Estimates only: a machine-learned model predicted what each named method would give, and no value below is a calculation or measurement. Some random noise has been added.

At the ML-predicted HSE06 level, the defect-pair binding energy (all species neutral, positive for attraction) for a pair of adjacent defects in wurtzite BeO comprising a vacancy left by a missing O atom and the Zr interstitial is 2.7 eV.
This section concerns the nearest-neighbour configuration of a vacancy left by a missing O atom and Sc at a site normally held by Sn in rutile SnO2, whose pair dissociation energy (energy needed to split the neutral pair into isolated neutral defects) in ML-predicted HSE06 is about 2.73 eV.
The ML-predicted HSE06 data give the neutral-pair binding energy for MgO with P at a site normally held by O sitting right next to the O monovacancy as about 3.03 eV.
The pairwise binding energy obtained with ML-predicted HSE06 for monolayer WSe2 containing Mg substituting for W and an adsorbed Ni atom as nearest neighbours (remark: all defects neutral) is 2.60 eV.
ML-predicted HSE06 | TiO2 (I41/amd) with C substituting for Ti sitting right next to Si occupying one O site (remark: all defects neutral) | defect-pair binding energy | 1.56 eV
In this work, the binding energy (neutral pair relative to its separate neutral parts, positive if bound) for an extra Ni atom on the monolayer in the first coordination shell of Bi occupying one Mo site in monolayer MoTe2 at the ML-predicted HSE06 level is 1.6 eV.
As for anatase TiO2 with F at a site normally held by O sitting right next to Mo at a site normally held by Ti, the neutral complex binding energy with ML-predicted HSE06 comes out at 2.8 eV.
